Neural-network predictions for materials that may not exist (not simulated directly)

Formula	Space group	Functional	Resistivity times mean free path along worst axis [×10⁻¹⁶ Ω m²]
Ca5Ac2NbC7	P2_1/c, no. 14	ML-r2SCAN	98
Sr4Cu2Fe3	C2/m, no. 12	ML-r2SCAN	64
Ac3Ca2UN6	C2/m	ML-r2SCAN	93
Zr2FeRh3Cu4	P-4m2, no. 115	ML-r2SCAN	30.4
Nb6Mo5Cr	Cmmm, no. 65	ML-r2SCAN	14.6
Zn2Ge	P4/nmm, no. 129	ML-r2SCAN	16.2
Sc24Mn8Ga35MoRh7	P-62m, no. 189	ML-r2SCAN	77
CaEu2GdSO8	P2/m, no. 10	ML-r2SCAN	329
In2Cr3O8	C2/m	ML-r2SCAN+U	213
CrFe5Ni2Ru6Pt3	R-3m, no. 166	ML-r2SCAN	26.0
Mg3NbCo8	P3m1	ML-r2SCAN	15.0
Mg2HfNb3N6	C2/m, no. 12	ML-r2SCAN	63